# Learned estimates of DFT results for known or invented materials (not calculations)

When the ZnO(000-1)/W5Si3 interface is calculated with ML-r2SCAN with HSE06 band edges (remark: this method failed a lab check), the n-type Schottky barrier is 0.0 eV. When amorphous Ge15Sb10Se48Te27 is calculated with ML-r2SCAN+D3 (remark: a learned potential made the glass), the energy of formation is -0.1 eV per atom. When ZnIrNi2Sc4 [R-3m] is calculated with ML-DFT (PBEsol), the B0 is 121 GPa. When τ-Co21Ta2B6 is calculated with ML-r2SCAN meta-GGA, the predicted bandgap energy is 0.0 eV. We ran ML-HSE06 on a learned potential's paths on O vacancy hopping in HfO5C2 [Pnma] (ion charge: -2, path: the easiest) and found that its migration barrier Em is 0.8 eV. When Ba5NiTi2 [Cmcm] is calculated with ML-HSE06 hybrid DFT, the predicted bandgap energy is 0.0 eV. We ran ML-r2SCAN meta-GGA on a neutral Ba vacancy defect in CaBa2B6O12 [R-3] (Ba-rich) and found that its energy of formation is 11.7 eV. When HfGa3 on AlN(10-10) is calculated with ML-r2SCAN meta-GGA, the specific interface energy γi is 2.0 J/m2. When Sr7Ga4Ru2O17 [Cmc21] is calculated with ML-r2SCAN meta-GGA, the formation energy per atom is -2.4 eV per atom. We ran ML-r2SCAN meta-GGA on Hf3W in contact with a-Al2O3 (remark: a learned potential made the glass) and found that its work of separation W_sep without relaxation is 3.8 J/m2. When Sr6SbS4 [Cmcm] is calculated with ML-r2SCAN meta-GGA, the elastic shear modulus is 26 GPa. When CaCoC [P21/c] is calculated with ML-r2SCAN meta-GGA, the elastic shear modulus is 47 GPa.